ML-r2SCAN meta-GGA gives the a-HfO<sub>2</sub>–crystalline Ag<sub>3</sub>Cu interface, with 4.5 interfacial O atoms per nm² (remark: a learned potential made the glass; this method failed a lab check) a Φ<sub>m</sub>,eff of 5.99 eV.
ML-r2SCAN+rVV10 with HSE06 band edges gives the Tl(0001)/BaSO<sub>4</sub>(001) (baryte structure) interface an electron injection barrier of 3.57 eV.